Formula & Theory & Remark & Result \\
\hline
junction between In$_x$Ga$_{1-x}$Sb (x = 0.4375) and In$_x$Al$_{1-x}$Sb (x = 0.3125) on a (001) GaSb substrate & ML-HSE06+SOC & this method failed a lab check & band offset CBM(In$_{0.3125}$Al$_{0.6875}$Sb) − CBM(In$_{0.4375}$Ga$_{0.5625}$Sb) 0.57 eV \\
junction between Al$_{0.625}$Ga$_{0.375}$As$_{0.75}$Sb$_{0.25}$ and Ge on a (001) GaAs substrate & ML-HSE06+SOC & this method failed a lab check & band offset CBM(Ge) − CBM(Al$_{0.625}$Ga$_{0.375}$As$_{0.75}$Sb$_{0.25}$) -0.15 eV \\
junction between Al$_x$Ga$_{1-x}$As (x = 0.8125) and In$_x$Ga$_{1-x}$As (x = 0.625) on a (001) GaAs substrate & ML-HSE06+SOC & this method failed a lab check & band offset CBM(In$_{0.625}$Ga$_{0.375}$As) − CBM(Al$_{0.8125}$Ga$_{0.1875}$As) -0.70 eV \\
junction between In$_x$Ga$_{1-x}$As (x = 0.0625) and InP on a (001) InP substrate & ML-HSE06+SOC & this method failed a lab check & band offset CBM(InP) − CBM(In$_{0.0625}$Ga$_{0.9375}$As) 0.16 eV \\
InSb/Cd0.625Mg0.375Te on MgTe(110) & ML-HSE06+SOC & this method failed a lab check & band offset CBM(Cd$_{0.625}$Mg$_{0.375}$Te) − CBM(InSb) 0.73 eV \\
junction between GaAs$_{1-x}$Sb$_x$ (x = 0.625) and GaAs$_{1-x}$P$_x$ (x = 0.1875) on a (001) In$_{0.25}$Al$_{0.75}$As substrate & ML-HSE06+SOC & this method failed a lab check & band offset CBM(GaAs$_{0.8125}$P$_{0.1875}$) − CBM(GaAs$_{0.375}$Sb$_{0.625}$) -0.20 eV \\
Zn0.1875Cd0.8125Se/Al0.8125Ga0.1875As0.25Sb0.75 on InP(001) & ML-HSE06+SOC & this method failed a lab check & band offset CBM(Al$_{0.8125}$Ga$_{0.1875}$As$_{0.25}$Sb$_{0.75}$) − CBM(Zn$_{0.1875}$Cd$_{0.8125}$Se) 1.02 eV \\
junction between GaAs$_{1-x}$P$_x$ (x = 0.8125) and InAs$_{1-x}$P$_x$ (x = 0.125) on a (001) GaAs substrate & ML-HSE06+SOC & this method failed a lab check & band offset CBM(InAs$_{0.875}$P$_{0.125}$) − CBM(GaAs$_{0.1875}$P$_{0.8125}$) -0.66 eV \\